Learned estimates of DFT results.

ZnS(110)/HfRh interface by ML-DFT (r2SCAN) → interface energy 0.09 J/m²
Ge3As2Se [Pba2] by ML-r²SCAN and r²SCAN+rVV10 → electronic permittivity 11.4
amorphous Ge58Pb15Ti15La12 oxide by ML-r²SCAN+rVV10 (remark: a learned potential made the glass) → density 5.09 g/cm³
CaZn2IrO6 [C2/c], (110) surface by ML-DFT (r2SCAN) → surface energy 0.93 J/m²
LiMgNiH4 [R-3] by ML-DFT (r2SCAN) → electronic permittivity 6.62
β-Ga2O3/β-Al0.75In0.5Ga0.75O3 on β-Al1.5In0.5O3(010) by an ML model of a dielectric-dependent hybrid+SOC (remark: this method failed a lab check) → electron barrier from the first layer into the second -0.04 eV
Sr8Co8O21 [P321] by ML-r²SCAN+U → mean electron mass 15.9 electron masses
KYMnHO4 [C222] by ML-hybrid DFT (HSE06) → predicted band gap 3.51 eV